# Neural-network predictions for known or invented materials

ML-r²SCAN run on melt-quenched amorphous Al2O3-GeO2-HfO2-PbO (molar ratio 37:23.3:21.9:17.8) (remark: a learned potential made the glass) finished: static relative permittivity = 11.5
an ML model of a learned potential run on melt-quenched amorphous SiO2-Al2O3-SrO-Y2O3 (molar ratio 49:22.6:21.9:6.5) finished: density = 3.17 g/cm³